trigonal Ni₂In₃ (101̄0)/orthorhombic BeSiN₂ (010) interface | ML-r2SCAN+rVV10 | minimum interfacial distance: 2.0 angstrom
bcc Nb (110)/tetragonal Hf₂Si (211) interface, lattice match 4 | ML-r2SCAN+rVV10 | minimum interfacial distance: 2.5 angstrom
tetragonal Ba₂CaWO₆ (112)/trigonal HfS₂ (0001) interface | ML-r2SCAN+rVV10 | minimum interfacial distance: 2.1 angstrom
Pnma SrGd2O4(001) on C2/m Zn2V2O7(110) | ML-r2SCAN+rVV10 | minimum interfacial distance: 1.9 angstrom
WC-type MoP (101̄0)/orthorhombic SrBi₂Ta₂O₉ (100) interface | ML-r2SCAN+rVV10 | minimum interfacial distance: 1.6 angstrom
hexagonal TaB₂ (101̄1)/orthorhombic AgCuS (100) interface | ML-r2SCAN+rVV10 | minimum interfacial distance: 2.0 angstrom
α-W (100)/SiC (110) (F4̄3m) interface | ML-r2SCAN+rVV10 | minimum interfacial distance: 2.1 angstrom
P2/c GdTaO4(001) on Fd-3m Si(100), fit 3 | ML-r2SCAN+rVV10 | minimum interfacial distance: 1.7 angstrom